Estimates, from a fitted model

Each compound, then its ML-estimated bandgap [electron-volts]
YCuSO is 2.99
monoclinic CaNaB5O9 [P2_1/c, no. 14] is 5.31
Sr2Ca2Fe10O19 is 2.17
Pr6MgMo3PtO17 is 1.06
In0.7Ga0.3P is 1.71
Au0.05In0.95I3 is 2.17
RbH3S2O6 is 6.59
V(BiS2)2 is 0.52
BaSrSi0.85Sn0.15Se4 is 2.78
CsSmCd0.94Hg0.06Se3 is 2.44
Pr0.7Nd0.3BS3 is 2.61
Ba0.2525Ca0.7575AgSb is 0.57
V0.4CdAs1.6O4 is 2.67
K5IrI3O6F12 is 2.04
Ge2Bi2Te2Se3 is 0.45
Rb2SnBr2.79F3.21 is 3.41